Surrogate-model predictions

ML-estimated r2SCAN+rVV10 predicts that Pnma CaSnO3(001) on Fd-3m Si(110) has a work of separation of 2.67 J/m².
ML-estimated r2SCAN+rVV10 predicts that monoclinic BiVO4(11-1) on Ho2O2Se(0001) has a work of separation of 0.85 J/m².
ML-estimated r2SCAN+rVV10 gives TmIn3(100) on Ti2N(111) a work of separation of 2.89 J/m².
ML-estimated r2SCAN+rVV10 predicts that ZrN(100) on Ta3Al2C(100) has a work of separation of 3.51 J/m².
ML-estimated r2SCAN+rVV10 predicts that HfRu(110) on ZrW2(110) has a work of separation of 4.77 J/m².
ML-estimated r2SCAN+rVV10 gives LiTl(111) on Ti2InN(0001) a work of separation of 2.68 J/m².
ML-estimated r2SCAN+rVV10 gives ScRh3(100) on Cu(110) a work of separation of 3.75 J/m².
ML-estimated r2SCAN+rVV10 gives LiPd(10-10) on NaRhO2(0001) (remark: this method failed a lab check: work of separation) a work of separation of 0.85 J/m².